Machine-learning estimates, not calculations

| Crystal | Symmetry | System | Functional | Result |
|---|---|---|---|---|
| cubic In2O3 | - | 1NN complex of a single Sc atom replacing In with the C_O substitutional defect | ML-predicted HSE06 | complex binding energy, C_O(+6) + Sc_In(0) → C_O–Sc_In(+6) 0.45 eV |
| BN | F-43m | Ge_B-Ge_B complex | ML-estimated HSE06 | E_B (neutral) 1.5 eV |
| bixbyite Y2O3 | - | Si substituting for Y directly beside the Co interstitial | ML-HSE06 | pair binding energy at total charge +1 0.93 eV |
| β-Ga2O3 | - | Ba on Ga's site next to interstitial Ni | ML-HSE06 | binding energy associated with Ba_Ga(-1) + Ni_i(+2) → Ba_Ga–Ni_i(+1) 1.17 eV |
| 3C-SiC | F-43m | first-neighbour pair formed by Sb substituting for Si and Al substituting for C | ML-estimated HSE06 | association energy for Al_C(-1) + Sb_Si(+1) → Al_C–Sb_Si(0) 0.76 eV |
| rutile SnO2 | - | complex of aluminum substituting for tin and magnesium at a tin site | ML-estimated HSE06 | fixed-charge binding energy (q = -2) 0.11 eV |
| hafnon (HfSiO4) | - | Be_Hf-N_O complex | ML-HSE06 | association energy for Be_Hf(0) + N_O(+5) → Be_Hf–N_O(+5) 4.01 eV |
| zinc-blende InP | - | scandium at an indium site next to a carbon atom at an interstitial site | ML-HSE06 | reaction energy gain for Sc_In(0) + C_i(+2) → Sc_In–C_i(+2) 0.36 eV |
| α-Al2O3 | - | Ag on Al's site next to interstitial Be | surrogate HSE06 | binding energy evaluated at the valence band's top -0.06 eV |
| wurtzite GaN | - | single Mn atom replacing Ga and Nb substituting for Ga on neighbouring sites | estimated HSE06 | binding energy (positive if they attract) (Fermi level at the conduction band's bottom) 0.37 eV |
| wurtzite ZnO | - | N_O substitution beside As on the Zn site | estimated HSE06 | complex binding energy for total charge +2 2.31 eV |
| zinc-blende ZnSe | - | Sc substituting for Zn next to W on the Zn site | ML-HSE06 | defect-pair binding energy for Sc_Zn(+1) + W_Zn(0) → Sc_Zn–W_Zn(+1) 0.19 eV |
| o-HfO2 | Pca21 | I_O-Re_Hf pair | ML-estimated HSE06 | fixed-charge binding energy for I_O(-1) + Re_Hf(-5) → I_O–Re_Hf(-6) 0.88 eV |
| diamond-cubic Ge | - | substitutional Be on the Ge site with a single Ca atom replacing Ge as its nearest neighbour | surrogate HSE06 | binding energy (positive if they attract) (Be_Ge(-2) + Ca_Ge(0) + h⁺ → Be_Ge–Ca_Ge(-1)) 0.92 eV |
| rutile GeO2 | - | F at a site normally held by O in the first coordination shell of one Fe atom in place of a host Ge atom | ML-HSE06 | Fermi-level-dependent binding energy at mid-gap 0.69 eV |
| alpha-quartz SiO2 | P3221 | empty Si lattice site in the first coordination shell of the Na interstitial | ML-estimated HSE06 | binding energy (positive if they attract) (v_Si(-3) + Na_i(+1) → v_Si–Na_i(-2)) 4.91 eV |